Surrogate-model predictions

According to ML-r2SCAN+rVV10, P-31m BaSb2O6(10-12) on a P-4m2 Si3Ge(110) [diamond structure (100)] substrate has a separation work of 2.8 J/m².
At the ML-r2SCAN+rVV10 level, Pm-3m ZrRu(100) on P212121 GeF2(011) (remark: this method failed a lab check: work of separation) shows a separation work of 3 J/m².